# Approximate values from a learned model for known or invented materials (not first-principles results)

Formula; Space group; Case; Theory; Remark; Result
K2LaNpS4; P-3m1, #164; -; ML-r2SCAN+rVV10; -; electron effective mass in the ab plane 0.5 m₀
YSb3Te6; R-3m, #166; point defect H_{i}, in the growth that favours it most; ML-r2SCAN+rVV10 with HSE06 band edges; further charges may be stable; formation energy in the +1 charge state with the Fermi level at the valence band maximum 1.2 eV
HfCo3B8; P6/mmm; -; ML-r2SCAN; -; cohesive energy per atom 6.1 eV atom⁻¹
SrCu2SiO4; P2_12_12, #18; -; ML-r2SCANh; -; volume 13 Å³/atom